ML-r²SCAN+SOC predicts that Li2TaVN4 [I-4, tetragonal] has a conduction-band spin splitting of 0.3 meV.